# Surrogate-model predictions for materials that may not exist

* NbBrF₂ (C2/m): ML-r2SCAN+U+rVV10 shear modulus G 15 GPa